Rough figures, taken from calculations and perturbed at random

* baddeleyite-type HfO2, complex of a La atom occupying a Hf site and a Li_i interstitial: approximate HSE06 (remark: some electrons of La_Hf–Li_i(-1) may be the host's own) charge-conserving binding energy for La_Hf(-1) + Li_i(0) → La_Hf–Li_i(-1) 0.46 eV